Surrogate-model predictions

face-centered cubic nickel (111) on a L-Mg₂NF (100) substrate
functional: ML-r2SCAN+rVV10
remark: this method failed a lab check: work of separation
W_sep: 1.5 J m⁻²

tetragonal tin (100) on an orthorhombic SrN₆ (001) substrate
functional: ML-r2SCAN+rVV10
remark: this method failed a lab check: work of separation
W_sep: 0.28 J m⁻²

tetragonal dimolybdenum boride (001) on an orthorhombic scandium monogermanide (111) substrate
functional: ML-r2SCAN+rVV10
W_sep: 3.48 J m⁻²

rhombohedral Ti₅Al₂C₃ (0001) on a rhombohedral Zr₃O (11-23) substrate
functional: ML-r2SCAN+rVV10
W_sep: 3.45 J m⁻²